ML estimates for real and hypothetical materials (not calculations):

Within ML-DFT-HSE06, v_{Cu} in copper gallium aluminum selenide (Cu3GaAl2Se6) (C2) (remark: further charges may be stable) is found to have an ε(0/1−) − E_v of 0.1 eV.

Within ML-r²SCAN and r²SCAN+rVV10, NdOF (P-62m) is found to have a static dielectric constant of 13.

Within ML-r²SCAN with HSE06 band edges, Zr6FeAl2/β-Ga2O3(001) (remark: this method failed a lab check) is found to have an n-type Schottky barrier of -0.1 eV.

V_{Ag} in BaAg2SnSeS3 (P1) (at the defect's most favorable μ limit) was studied in ML-r²SCAN+rVV10 with HSE06 band edges (remark: further charges may be stable), where its ΔH_f (E_F = E_VBM + E_g/2) equals -0.4 eV.

the junction between InGaAs (In fraction 0.6875) and InGaAs (In fraction 0.3125) on InAs(001) was studied in ML-HSE06 + SOC (remark: this method failed a lab check), where its valence band offset (first layer relative to the second layer) equals -0.1 eV.

Within ML-r²SCAN+rVV10, single-layer SnSe2 in contact with Al(110) is found to have an ideal work of separation (unrelaxed) of 6.0 J/m^2.

Hg0.5Cd0.5S/Cd0.3125Mg0.6875S0.0625Se0.9375 on Zn0.375Cd0.625Se(001) was studied in ML-HSE06 + SOC (remark: this method failed a lab check), where its conduction band offset (second layer relative to the first layer) equals 1.3 eV.

Within ML-r²SCAN+rVV10, Rb3KHo4Te8 (R-3m) (temperature: 300) is found to have an isotopically pure average lattice thermal conductivity at room temperature (r2SCAN, BTE) of 1.9 W/(m K).

(NF3)(CF4) (Pmn21) was studied in ML-r²SCAN+rVV10, where its bulk elastic modulus equals 9 GPa.

Within ML-r²SCAN with HSE06 band edges, Mg on In's site in BaIn2O4 (P21/m) (remark: further charges may be stable) is found to have an ε(0/1−) − E_v of 1.0 eV.

Cmcm SrSn(010) on P-3m1 CaMg2Sb2(0001) was studied in ML-r²SCAN+rVV10 with HSE06 band edges (remark: this method failed a lab check), where its n-type Schottky barrier equals 0.4 eV.

terbium nickel phosphide (Tb3NiP2) (Pnma) was studied in ML-DFT-r2SCAN, where its plasma frequency equals 2.0 eV.

single-layer InSe in contact with 1T-TaSe2 was studied in ML-r²SCAN+rVV10, where its ideal work of separation (unrelaxed) equals 0.2 J/m^2.

Within ML-DFT-r2SCAN, the (100) surface of Zr3Ge2 (P4/mbm) is found to have a work function Φ of 3.6 eV.

FeSe2(010) grown on BaSe(100) was studied in ML-r²SCAN+rVV10 with HSE06 band edges, where its valence band offset (film relative to the substrate) equals 0.4 eV.

Within ML-DFT-HSE06, C16H18NPS2 (P-1) is found to have a predicted bandgap energy of 3.7 eV.

Within ML-r²SCAN+rVV10 with HSE06 band edges, RbNdO2(10-14) grown on Si(110) (remark: 4f levels left out) is found to have a valence band offset (film relative to the substrate) of -2.1 eV.

Within ML-HSE06 + SOC, Al0.625Ga0.375As/In0.5Ga0.5P on InP(001) (remark: this method failed a lab check) is found to have a valence band offset (first layer relative to the second layer) of 0.1 eV.

gold zirconium fluoride (AuZr3F18) (R-3) was studied in ML-r²SCAN+rVV10, where its modulus of rigidity (G) equals 18 GPa.

Within ML-r²SCAN+rVV10, cadmium aluminum selenide (CdAl2Se4) (P4122) is found to have a modulus of rigidity (G) of 27 GPa.

aluminum oxide (AlO) (P-3m1) was studied in ML-r²SCAN+rVV10, where its CBM effective mass equals 0.5 m_0.

the junction between KTa0.25Nb0.75O3 and Ba0.5Sr0.5TiO3 on K0.5Ag0.5NbO3(001) was studied in an ML model of a dielectric-dependent hybrid + SOC (remark: this method failed a lab check), where its valence band offset (first layer relative to the second layer) equals -0.3 eV.

Within ML-r²SCAN+rVV10, SrZrTl2Sn2Te6 (C2/c) is found to have a CBM effective mass of 0.5 m_0.

Within ML-DFT-r2SCAN, the (132) surface of Al4GeTe4 (I-4) is found to have a surface energy γ of 0.5 J/m^2.